Predictions of a model fitted to DFT for possibly hypothetical materials (not first-principles results):

At the ML-DFT (r2SCAN) level, Sr₂AgAuO₄ [C2/m, #12] shows a predicted Eg of 1.6 eV.
According to ML-r2SCAN+rVV10, NaMg₂AlS₄ [I4̄2m, #121] has a predicted Eg of 4.1 eV.